Estimates from a network trained on simulations (not calculations).

Task: estimate the ML-HSE06 result for orthorhombic SrRh₂O₄ (space group Pnma).
Answer: estimated bandgap energy 2.81 eV